Ca6Sc4TcNi4Mo3 (Pmmm, No. 47) | ML-DFT-r2SCAN | shear modulus G: 26 GPa
RbOsH2Cl8 (Fdd2) | ML-r2SCAN+rVV10 | me*: 13 m_e
BaGe on Ge(001) | ML-DFT-r2SCAN | energy per unit interface area: 0.3 J m⁻²
LaYMgO4 (P212121, No. 19) | ML-r2SCAN+rVV10 | me*: 1.6 m_e
Mg2Sc3TiS8 (R-3m, No. 166) | ML-r2SCAN+rVV10 | predicted band gap: 0.3 eV
Ba0.5Ca0.5Hf0.25Ti0.75O3/BiScO3 interface grown on SrHfO3(001) | an ML model of a dielectric-dependent hybrid with spin–orbit coupling (remark: this method failed a lab check) | valence band lineup (Ba0.5Ca0.5Hf0.25Ti0.75O3 measured from BiScO3): -0.7 eV
K6Li3AlSb4 (P63/mmc, No. 194), (0001) surface plane | ML-r2SCAN+rVV10 | specific surface energy: 0.3 J m⁻²
Ba2VMnO6 (P1, No. 1), (110) surface plane | ML-DFT-r2SCAN | specific surface energy: 0.8 J m⁻²
Ge/AlP interface grown on Al0.3125Ga0.6875P(001) | ML-HSE06 with spin–orbit coupling (remark: this method failed a lab check) | valence band lineup (Ge measured from AlP): 1.9 eV
AuSn4(010) (Ccce)/ZnAl2S4(110) (Fd-3m) | ML-r2SCAN+rVV10 with HSE06 band edges (remark: this method failed a lab check) | Ec − EF at the interface: 1.0 eV
β-AlGa0.5In0.5O3/β-AlGaO3 interface grown on β-Al1.25Ga0.75O3(−201) | an ML model of a dielectric-dependent hybrid with spin–orbit coupling (remark: this method failed a lab check) | conduction band lineup (β-AlGaO3 measured from β-AlIn0.5Ga0.5O3): 0.8 eV
BaTi2O5 (C2) | ML-DFT-r2SCAN | static εr: 35